Estimated by a model fitted to DFT

crystal	symmetry	system	theory	binding energy for (C(Ga)-Ga(i))⁺ formed from C(Ga)⁺ + Ga(i)⁺ + e⁻ (> 0 is attractive) [eV]
wurtzite GaN	P63mc	C on Ga's site next to interstitial Ga	ML-hybrid DFT (HSE06)	3.98